Surrogate-model predictions

tetragonal SrTiO3, vacancy-mediated Se diffusion on the O sublattice, q=+2 by surrogate r2SCAN meta-GGA → migration barrier 1.18 eV
zircon-type ZrSiO4, interstitial Ag (Ag_i) diffusion, q=0 by estimated r2SCAN meta-GGA → migration barrier 0.06 eV
rutile SnO2 (space group P42/mnm), C on O's site next to Mg on Sn's site by surrogate HSE06 hybrid DFT → binding energy (positive if they attract) (C_O(+4) + Mg_Sn(-2) → C_O–Mg_Sn(+2)) 4.53 eV
rhombohedral LiTaO3, vacancy-mediated As diffusion on the O sublattice, q=+1 by ML-predicted r2SCAN meta-GGA → migration barrier 2.55 eV
rhombohedral LaAlO3 (space group R-3c), Sc on Al's site next to interstitial H by ML-predicted HSE06 hybrid DFT → binding energy (positive if they attract) (between neutral defects) 0.14 eV
β-Ga2O3 (space group C2/m), Be on Ga's site next to C on Ga's site by ML-HSE06 hybrid DFT (remark: shallow levels aren't counted) → transition level above valence band (+2/+1) 0.58 eV
4H-SiC (space group P63mc), S on C's site next to S on C's site by estimated HSE06 hybrid DFT → binding energy (positive if they attract) (between neutral defects) 0.27 eV
wurtzite BeO, Sb–Li complex (Sb_Be–Li_Be) by surrogate HSE06 hybrid DFT (remark: shallow levels aren't counted) → transition level above valence band (+2/0) 3.71 eV
monoclinic ZrO2, vacancy-mediated Ca diffusion on the Zr sublattice, q=-6 by estimated r2SCAN meta-GGA → migration barrier 2.45 eV
alpha-Al2O3 (space group R-3c, #167), S–Nb complex (S_O–Nb_Al) by surrogate HSE06 hybrid DFT (remark: shallow levels aren't counted) → transition level above valence band (+4/+2) 0.89 eV
α-quartz SiO2 (space group P3_221, #154), Te–F complex (Te_O–F_O) by estimated HSE06 hybrid DFT (remark: shallow levels aren't counted) → transition level above valence band (+1/-1) 4.98 eV
h-BN (space group P63/mmc), Be on B's site next to Sc on B's site by estimated HSE06 hybrid DFT (remark: shallow levels aren't counted) → transition level above valence band (+1/0) 0.39 eV
wurtzite ZnO (space group P63mc), Hf on Zn's site next to a vacancy of Zn by ML-predicted HSE06 hybrid DFT → binding energy (positive if they attract) (Fermi level at the valence band's top) 0.47 eV
anatase TiO2, vacancy-mediated Fe diffusion on the Ti sublattice, q=-4 by estimated r2SCAN meta-GGA → migration barrier 2.13 eV
hexagonal La2O3 (space group P-3m1, #164), Sc–B complex (Sc_La–B_La) by ML-predicted HSE06 hybrid DFT (remark: shallow levels aren't counted) → transition level above valence band (0/-2) 4.67 eV
bixbyite Sc2O3, vacancy-mediated C diffusion on the Sc sublattice, q=-2 by ML-predicted HSE06 hybrid DFT → migration barrier 2.37 eV
monoclinic HfO2 (space group P2_1/c, #14), defect pair of the vanadium interstitial and a substitutional As impurity at the O site by estimated HSE06 hybrid DFT → binding energy (positive if they attract) (As_O(-1) + vanadium_i(+2) → As_O–vanadium_i(+1)) 1.25 eV
2H-WS2, Nb–In complex (Nb_W–In_W) by surrogate HSE06 hybrid DFT (remark: shallow levels aren't counted) → transition level above valence band (-1/-2) 0.37 eV
HfZrO4 (space group Pc), Mg on Zr's site next to Si on Hf's site, an ordered alloy by ML-estimated HSE06 hybrid DFT → binding energy (positive if they attract) (Mg_Zr(0) + Si_Hf(+1) → Mg_Zr–Si_Hf(+1)) 1.16 eV
bixbyite In2O3, vacancy-mediated Se diffusion on the O sublattice, q=0 by estimated r2SCAN meta-GGA → migration barrier 2.84 eV
zinc-blende Si0.5Ge0.5, P–B complex (P_Si–B_Si), chemically ordered alloy by ML-estimated HSE06 hybrid DFT → binding energy (positive if they attract) (B_Si(-1) + P_Si(+1) → B_Si–P_Si(0)) 0.28 eV
CuAu-type In0.5Ga0.5As, K–Na complex (K_i–Na_In), chemically ordered alloy by surrogate HSE06 hybrid DFT → binding energy (positive if they attract) (Na_In(-2) + K_i(+1) → Na_In–K_i(-1)) 0.77 eV
wurtzite AlN (space group P63mc), Sn on Al's site next to interstitial Li by estimated HSE06 hybrid DFT → binding energy (positive if they attract) (Sn_Al(-1) + Li_i(+1) → Sn_Al–Li_i(0)) 1.12 eV
GaAs (space group F-43m), F migration by the vacancy mechanism, zinc-blende, on As's site, paired with a vacancy of As, charge +3 by estimated r2SCAN meta-GGA → migration barrier 2.2 eV